SnBa₂S₅ (Pnma) by ML-r2SCAN and r2SCAN+rVV10 → high-frequency dielectric constant 5.7
In₂ScFeO₆ (R3) by ML-r2SCAN+U and HSE06 → high-frequency dielectric constant 4.5
Zr₂CaO₅ (C2/c) by ML-r²SCAN → high-frequency dielectric constant 4.1
Al2Zn5Ga3Cu5Se15 (I212121) by ML-r2SCAN+rVV10 and HSE06 → high-frequency dielectric constant 7.0
C₈H₈Cl₃N₃O₄S₂ (P-1) by ML-r²SCAN → electronic dielectric permittivity εel (r2SCAN meta-GGA) 2.9
Li3Mg2Mn5P10O36 (P-1) by ML-HSE → high-frequency dielectric constant 2.9
Au₈NbO₃₂As₇ (C2) by ML-HSE → high-frequency dielectric constant 3.7
lutetium titanate (Lu₂Ti₂O₇) (Fd-3m) by ML-HSE → high-frequency dielectric constant 5.0
BeLiKF₄ (C2/m) by ML-r²SCAN → high-frequency dielectric constant 1.9
Tl₂H₃F₃ (R32) by ML-r²SCAN → electronic dielectric permittivity εel (r2SCAN meta-GGA) 3.3
ZnTi₂Ca₃BAs₃O₁₃ (P-42m) by ML-r2SCAN and r2SCAN+rVV10 → high-frequency dielectric constant 3.9
TaNiLaCaO₆ (P-1) by ML-HSE06, on the structure from r2SCAN+U → high-frequency dielectric constant 4.3